These notes report only estimates from a machine-learned model of what the named methods would give, not calculations or measurements. Some random noise has been added.

For Se substituting for Ge located at the Ge(110)/Be (hcp) boundary (remark: an idealized interface), the segregation energy (dopant energy at the best interface site minus that inside the semiconductor) expected from ML-predicted r2SCAN is -1.9 eV.
In this work, the interface segregation energy (referenced to the dopant inside the semiconductor, negative if the best interface site attracts it) for Si occupying one Ge site in the interfacial region of Pt (fcc)/Ge(001) (remark: an idealized interface) at the ML-predicted r2SCAN level is -0.76 eV.
The short answer is that the ML-predicted r2SCAN dopant segregation energy (best interface site relative to the semiconductor interior, negative if the interface is preferred) for amorphous Sn0.6Zn0.4O1.6 on Si(001) with Zn occupying one Si site at the interface (remark: an idealized interface; a learned potential made the glass) is -1.3 eV.
At the ML-predicted r2SCAN level, the interfacial segregation energy for B at an interstitial site at the interface of Zn on Si(111) (remark: an idealized interface) is -2.16 eV.
